monoclinic Mg3IrH5 [C2, monoclinic], Ir vacancy (V_Ir) by ML-r2SCAN with HSE06 band edges (remark: further charges may be stable) → (-1/0) level relative to the valence band maximum 1.20 eV